Surrogate-model predictions

When C15 YNi2(111)/monoclinic PbTi3O7(001) is calculated with ML-estimated r2SCAN+rVV10 (remark: this method failed a lab check: work of separation), the work of separation is 2.5 J/m².

When orthorhombic Ca3SiO(001)/antiperovskite K3AuO(110) is calculated with ML-estimated r2SCAN+rVV10, the work of separation is 1 J/m².

We ran ML-estimated r2SCAN+rVV10 on rhombohedral GaF3(10-14)/cubic CsBr(110) and found that its work of separation is 0.4 J/m².

When orthorhombic W2C(101)/orthorhombic BaH2(011) is calculated with ML-estimated r2SCAN+rVV10 (remark: this method failed a lab check: work of separation), the work of separation is 2.3 J/m².

We ran ML-estimated r2SCAN+rVV10 on hexagonal NiSb(10-10)/orthorhombic PtGe2(101) and found that its work of separation is 1.3 J/m².

When rhombohedral Y2C(0001)/hexagonal La(0001) is calculated with ML-estimated r2SCAN+rVV10, the work of separation is 1.8 J/m².

When hexagonal Sc5Si3(10-10)/fcc Au(111) is calculated with ML-estimated r2SCAN+rVV10, the work of separation is 3.5 J/m².

We ran ML-estimated r2SCAN+rVV10 on I4/mmm ZrAl3(001) on P21/m ZrSe3(001) (remark: this method failed a lab check: work of separation) and found that its work of separation is 1.2 J/m².

We ran ML-estimated r2SCAN+rVV10 on P-6m2 MoC(10-11) on R-3m Sb(0001) and found that its work of separation is 1.7 J/m².

When orthorhombic SrGd2O4(001)/rhombohedral InSe(0001) is calculated with ML-estimated r2SCAN+rVV10, the work of separation is 0.3 J/m².

When fcc Cu(110)/perovskite CaSnO3(010) is calculated with ML-estimated r2SCAN+rVV10 (remark: this method failed a lab check: work of separation), the work of separation is 1.7 J/m².

We ran ML-estimated r2SCAN+rVV10 on tetragonal Nb5Si3(100)/antiperovskite K3AuO(100) (remark: this method failed a lab check: work of separation) and found that its work of separation is 2.1 J/m².

We ran ML-estimated r2SCAN+rVV10 on bcc Ta(100)/tetragonal FePd(101) and found that its work of separation is 4 J/m².

We ran ML-estimated r2SCAN+rVV10 on rhombohedral CaSnF6(01-12)/antifluorite K2S(111) and found that its work of separation is 0.3 J/m².

When rhombohedral Ba2PCl(01-12)/trigonal La2O3(01-11) is calculated with ML-estimated r2SCAN+rVV10, the work of separation is 0.3 J/m².

We ran ML-estimated r2SCAN+rVV10 on bcc Na(110)/rocksaline MgMoN2(0001) (remark: this method failed a lab check: work of separation) and found that its work of separation is 1.2 J/m².

We ran ML-estimated r2SCAN+rVV10 on P4/mbm Nb3B2(100) on I41/amd YSi2(103) and found that its work of separation is 3.3 J/m².

When orthorhombic ZrSi(001)/bcc Mo(110) is calculated with ML-estimated r2SCAN+rVV10, the work of separation is 4.1 J/m².

We ran ML-estimated r2SCAN+rVV10 on tetragonal MoO2(100)/tetragonal Ta5Ge3(101) and found that its work of separation is 3.1 J/m².

When bcc Li(100)/rock-salt HoS(100) is calculated with ML-estimated r2SCAN+rVV10, the work of separation is 1 J/m².

We ran ML-estimated r2SCAN+rVV10 on hcp Er(10-10)/1:2 ordered perovskite Ba3MgNb2O9(01-11) (remark: this method failed a lab check: work of separation) and found that its work of separation is 2.7 J/m².

We ran ML-estimated r2SCAN+rVV10 on tetragonal Zr3Si(110)/rhombohedral LaCuO3(10-14) and found that its work of separation is 6.7 J/m².

When hexagonal Hf5Ge3(10-10)/orthorhombic SrSnO3(001) is calculated with ML-estimated r2SCAN+rVV10 (remark: this method failed a lab check: work of separation), the work of separation is 3.9 J/m².

When orthorhombic PtSi(011)/tetragonal TaO2(110) is calculated with ML-estimated r2SCAN+rVV10, the work of separation is 1.6 J/m².

When β′-TaRu(110)/hexagonal Cr2AlC(0001) is calculated with ML-estimated r2SCAN+rVV10, the work of separation is 5.4 J/m².

We ran ML-estimated r2SCAN+rVV10 on orthorhombic ScGe2(010)/zinc-blende ZnTe(110) (remark: this method failed a lab check: work of separation) and found that its work of separation is 1 J/m².

We ran ML-estimated r2SCAN+rVV10 on cubic YPd3(111)/perovskite Ti3AlC(100) and found that its work of separation is 3.1 J/m².

We ran ML-estimated r2SCAN+rVV10 on cubic ZrMo2(111)/cubic ZrRh3(111) and found that its work of separation is 5.3 J/m².

We ran ML-estimated r2SCAN+rVV10 on tetragonal Ta2Si(211)/hexagonal Ti(10-10) and found that its work of separation is 4.8 J/m².

When Pnma BaI2(001) on Fm-3m BaF2(111) is calculated with ML-estimated r2SCAN+rVV10, the work of separation is 0.4 J/m².

When F-43m NiMnSb(100) on Im-3m K(100) is calculated with ML-estimated r2SCAN+rVV10, the work of separation is 1.2 J/m².

When rhombohedral Ni3Se2(01-12)/orthorhombic Si2CN4(100) is calculated with ML-estimated r2SCAN+rVV10 (remark: this method failed a lab check: work of separation), the work of separation is 0.5 J/m².